Estimates for ideal, clean interfaces

Cr₃C₂ (001) [Pnma]/TaN (101̄1) [P6̄2m] junction
functional: ML-predicted r2SCAN+rVV10
work of interfacial separation: 4.11 J/m2

Pm-3m FeCo(110) on Pm-3m TiRe(100)
functional: ML-predicted r2SCAN+rVV10
work of interfacial separation: 4.83 J/m2

Pt (100) [Fm3̄m]/GeO₂ (100) [P4₂/mnm] junction
functional: ML-predicted r2SCAN+rVV10
remark: this method failed a lab check: work of separation
work of interfacial separation: 0.82 J/m2

Co₂MnSi (110) [Fm3̄m]/Y₃Ge₅ (011) [Fdd2] junction
functional: ML-predicted r2SCAN+rVV10
work of interfacial separation: 2.64 J/m2